All results below come from a machine-learned surrogate that estimates what the named method would give; none is a calculation or measurement. Some random noise has been added.

Entry for Mn at an interstitial site where La meets Ge (001) (remark: an idealized interface): ML-estimated r2SCAN dopant segregation energy = about -2.1 eV.
In ML-estimated r2SCAN, the interface segregation energy (lowest-energy interface site minus semiconductor bulk site) associated with substitutional Zn on the Si site at the boundary between Si (111) and a film of HfNi$_{2}$Si$_{2}$ (remark: an idealized interface) is about -1.20 eV.
The value we adopt for the ML-estimated r2SCAN segregation energy (minimum dopant energy over interface sites minus its energy within the semiconductor) of a substitutional Be atom at the interface between TiCu and Si (001) (remark: an idealized interface) is about -2.20 eV.
The ML-estimated r2SCAN value of the segregation energy per dopant atom for a single F interstitial at the interface of Ti$_{2}$In$_{5}$ (relaxed from COD 7222709) on Si (001) (remark: an idealized interface) is -2.18 eV.
Within the ML-estimated r2SCAN approximation, the segregation energy (dopant energy at the best interface site minus that inside the semiconductor) for an extra C atom between lattice sites in the interfacial region of Cr/Si (001) (remark: an idealized interface) takes the value about -2.19 eV.
At the ML-estimated r2SCAN level, the segregation energy (energy change on moving the dopant from inside the semiconductor to its most stable interface site) for a single Pt interstitial at the SiGe (110) face beneath a layer of YSi (remark: an idealized interface) is about -2.38 eV.
Within ML-estimated r2SCAN, the dopant segregation energy (best interface site relative to the semiconductor interior, negative if the interface is preferred) for the V$_{3}$Ge/Si (111) interface with the Na interstitial (remark: an idealized interface) comes to -1.1 eV.
For a system consisting of the As_Si substitutional defect at the Si (001) face beneath a layer of a-In$_{0.8}$Nb$_{0.2}$O$_{1.7}$ (remark: an idealized interface; a learned potential made the glass), the ML-estimated r2SCAN interfacial dopant segregation energy is -0.6 eV.
With exchange and correlation described by ML-estimated r2SCAN, the best-site segregation energy (interface minus semiconductor interior) for the Se-on-Si substitution sitting between the TiGa$_{3}$ film and the Si (001) surface (remark: an idealized interface) is -1.6 eV.
If ML-estimated r2SCAN is used for the a-AlO$_{1.29}$N$_{0.14}$/Si (001) heterointerface hosting a single P atom replacing Si (remark: an idealized interface; a learned potential made the glass), the resulting interface segregation energy is about -0.1 eV.
For H at an interstitial site at the plane of contact between Er (hcp) and Si (110) (remark: an idealized interface), the ML-estimated r2SCAN segregation energy (best interface site versus semiconductor bulk, negative values favour pile-up) is about -2.50 eV.
The short answer is that the ML-estimated r2SCAN dopant segregation energy (positive if the dopant prefers the semiconductor interior to every interface site) for one N atom in an interstitial position at the Si (111) face beneath a layer of Bi (arsenic type) (remark: an idealized interface) is -0.45 eV.
With exchange and correlation described by ML-estimated r2SCAN, the solute segregation energy (energy with the dopant at its preferred interface site less that with it in the semiconductor) for Sn on the Si sublattice at the interface between GdSi$_{2}$ (ThSi2 type) and Si (110) (remark: an idealized interface) is about -0.72 eV.
This section concerns SrSi on Si (110) with the H interstitial at the interface (remark: an idealized interface), whose segregation energy in ML-estimated r2SCAN is about -0.9 eV.
ML-estimated r2SCAN puts the segregation energy (dopant energy at the best interface site minus that inside the semiconductor) for an interstitial Mn atom at the interface that Si (001) forms with TiIr (remark: an idealized interface) at -2.7 eV.
